According to ML-DFT-HSE06, Ag$_2$CdGeS$_4$ (#2) has a predicted energy gap of 1.91 eV. According to ML-DFT-HSE06, ZrMnGe2O6 (R3) has a predicted energy gap of 3.84 eV. According to ML-DFT-HSE06, Zr4GeSiC2 (P-6m2) has a predicted energy gap of 0.00 eV. According to ML-DFT-HSE06, La8N5 (C2/m) has a predicted energy gap of 0.00 eV. According to ML-DFT-HSE06, BaZn$_3$O$_4$ (#26) has a predicted energy gap of 2.98 eV. According to ML-DFT-HSE06, V$_3$AgF$_{16}$ (#4) has a predicted energy gap of 2.82 eV. At the ML-DFT-HSE06 level, YAg$_7$Ge$_3$F$_{22}$ (#14) shows a predicted energy gap of 3.55 eV. According to ML-DFT-HSE06, In2SbRu6S18 (C2/c) has a predicted energy gap of 0.00 eV.